Machine-learning estimates for real and hypothetical materials.

Calculations on ThMnCu4 (#216) with ML-r2SCAN yield a ΔH_f of -0.1 eV atom⁻¹.

Calculations on Hf3TiNbC5 (Cm) with ML-r2SCAN yield a ΔH_f of -1.0 eV atom⁻¹.

Calculations on HoMn2B2 (Fddd) with ML-r2SCAN yield a ΔH_f of -0.4 eV atom⁻¹.

With ML-r2SCAN, we obtain for Gd3CoN7 (#223) a ΔH_f of -0.8 eV atom⁻¹.